Surrogate-model predictions

Compound & Theory & Remark & Work per unit area to separate the interface into two free surfaces [J m-2] \\
\hline
PaAs(100) [Fm-3m] deposited on Ba$_{3}$V$_{2}$O$_{8}$(0001) [R-3m] & ML-predicted r2SCAN+rVV10 & this method failed a lab check: work of separation & 0.7 \\